Approximate values from a learned model for real and hypothetical materials (not first-principles results)

In₂S (space group P-3m1, no. 164) was studied in ML-PBEsol with spin–orbit coupling, where its phonon-limited resistivity at 300 K equals 34.0 μΩ cm.
Within ML-r²SCAN, Pd₃Sb₄ (space group R-3m, no. 166) is found to have a phonon-limited resistivity at 300 K of 18.8 μΩ cm.
Within ML-PBEsol with spin–orbit coupling, Mn8CuGeS10 (space group F-43m) is found to have a phonon-limited resistivity at 300 K of 114 μΩ cm.
Within ML-r²SCAN, La₃In₄Si (space group I4/mcm, no. 140) is found to have a phonon-limited resistivity at 300 K of 169 μΩ cm.
Within ML-r²SCAN, ordered SmNiAs₀.₅P₀.₅ (space group P-1, no. 2) is found to have a phonon-limited resistivity at 300 K of 64 μΩ cm.
Na₃Li₂Ge₃ (space group P6₃/mcm, no. 193) was studied in ML-PBEsol with spin–orbit coupling, where its phonon-limited resistivity at 300 K equals 53 μΩ cm.
NiRh₃Be₁₆Zn₄ (space group P-43m, no. 215) was studied in ML-r²SCAN, where its phonon-limited resistivity at 300 K equals 19.8 μΩ cm.
ScNb (space group Pmma, no. 51) was studied in ML-r²SCAN, where its phonon-limited resistivity at 300 K equals 93 μΩ cm.
Ag₁₃Zn₃ (space group Amm2, no. 38) was studied in ML-r²SCAN, where its phonon-limited resistivity at 300 K equals 4.39 μΩ cm.
Within ML-r²SCAN, GaCu₃NiGe₈P₃ (space group P2₁, no. 4) is found to have a phonon-limited resistivity at 300 K of 51 μΩ cm.
Within ML-r²SCAN, Nb₈GaBe₄ (space group C2/m, no. 12) is found to have a phonon-limited resistivity at 300 K of 74 μΩ cm.
BaIrP (space group Pmmn, no. 59) was studied in ML-r²SCAN, where its phonon-limited resistivity at 300 K equals 51 μΩ cm.
CaPdAs (space group P-6m2, no. 187) was studied in ML-r²SCAN, where its phonon-limited resistivity at 300 K equals 22.3 μΩ cm.
inverse perovskite Sc₃AlN was studied in ML-r²SCAN, where its phonon-limited resistivity at 300 K equals 21.1 μΩ cm.
Within ML-r²SCAN, WP₃ (space group P6₃/mmc, no. 194) is found to have a phonon-limited resistivity at 300 K of 35.7 μΩ cm.
Within ML-r²SCAN, CsK₂Al₂Co₃ (space group Fd-3m, no. 227) is found to have a phonon-limited resistivity at 300 K of 66 μΩ cm.
NbGe₅ (space group P1, no. 1) was studied in ML-r²SCAN, where its phonon-limited resistivity at 300 K equals 59 μΩ cm.
Within ML-r²SCAN, NbRu₂Te₃ (space group P2₁/m, no. 11) is found to have a phonon-limited resistivity at 300 K of 175 μΩ cm.
Within ML-PBEsol with spin–orbit coupling, NiSb₃Pt₂S₃ (space group I4/mmm, no. 139) is found to have a phonon-limited resistivity at 300 K of 51 μΩ cm.
NbMo₅ (space group P6₃22, no. 182) was studied in ML-r²SCAN, where its phonon-limited resistivity at 300 K equals 6.8 μΩ cm.
PrRu2Ge2 (space group I4/mmm) was studied in ML-r²SCAN, where its phonon-limited resistivity at 300 K equals 17.3 μΩ cm.
Mg₅InTe₆ (space group R-3m, no. 166) was studied in ML-GGA-PBEsol, where its phonon-limited resistivity at 300 K equals 69 μΩ cm.
SrCeSn₄ (space group Cmcm, no. 63) was studied in ML-r²SCAN, where its phonon-limited resistivity at 300 K equals 64 μΩ cm.
Ca₂Al₃ZnPd₂ (space group P3m1, no. 156) was studied in ML-r²SCAN, where its phonon-limited resistivity at 300 K equals 14.3 μΩ cm.